Surrogate-model predictions for materials that may not exist

formula	space group	system	functional	remark	result
Ti (0001) on a TiO2-terminated SrTiO3 (001) (cubic perovskite type) substrate	-	-	ML-r2SCAN+rVV10	this method failed a lab check	work of separation 3.22 J/m²
F-43m CdSe (100) grown on I4/mmm La2O2Te (102)	-	-	ML-r2SCAN+rVV10 with HSE06 band edges	-	valence offset (film less substrate) -0.65 eV
tetragonal CdSnCu2	No. 122	(001) surface	ML-r2SCAN+rVV10	-	surface energy 0.96 J/m2
Ta66Co34 glass	-	-	ML-DFT (r2SCAN)	a learned potential made the glass	formation energy 0.06 eV/atom
a-HfO2 covered by Y3Sc	-	-	ML-DFT (r2SCAN)	a learned potential made the glass; this method failed a lab check	effective work function 3.32 eV
tetragonal MgFeTi2O6	No. 137	-	ML-r2SCAN+U	without LO-TO splitting	highest zone-center phonon frequency 755 cm-1
orthorhombic SrFe4O7	No. 62	-	ML-DFT (r2SCAN)	-	bulk modulus 83 GPa
Y3Au2/Si (111) interface, with interfacial Al	-	-	ML-DFT (r2SCAN)	-	interface energy -0.26 J/m²
orthorhombic SrCaO2	No. 62	N_O defect, in the growth that favours it most	ML-r2SCAN with HSE06 band edges	further charges may be stable	formation energy with Fermi level in mid gap 1.19 eV
rhombohedral Zn2W3O8	No. 160	(11-20) surface, from the bulk band edges	ML-hybrid DFT (HSE06)	-	ionization energy 5.78 eV
bilayer BeAsSe3	-	-	ML-r2SCAN+rVV10	this method failed a lab check	work of separation 0.259 J/m²
monoclinic Sr2CrUO6	No. 14	-	ML-GW (G0W0@r2SCAN)	-	estimated band gap 2.85 eV